formula  symmetry  system  functional  remark  result
Ta  Pm-3n, cubic  scandium dissolved at low concentration  ML-r2SCAN  -  heat of solution from its element 0.65 eV
amorphous Si45Zr27La16Mg12 oxide  -  -  ML-r2SCAN+rVV10  a learned potential made the glass  formation energy -3.31 eV/atom
film of PtSn2 on SiGe(110)  -  -  ML-r2SCAN with HSE06 band edges  this method failed a lab check  electron barrier 0.83 eV
FeBi12Se20  I23, cubic  -  ML-r2SCAN+rVV10  -  formation energy -0.39 eV/atom
monolayer SnS2 on 1T-TaSe2  -  -  ML-r2SCAN+rVV10  -  unrelaxed work of separation 0.24 J/m²
PdTiZr2C  P4/mmm, tetragonal  -  ML-r2SCAN  -  bulk modulus 164 GPa
Cs3P  P63/mmc, hexagonal  (0001) surface, from the bulk band edges  ML-HSE06  -  ionization energy 1.78 eV
Sb(0001)/Ca-terminated CaSnO3(010) stack  -  -  ML-r2SCAN+rVV10 with HSE06 band edges  -  electron barrier 1.58 eV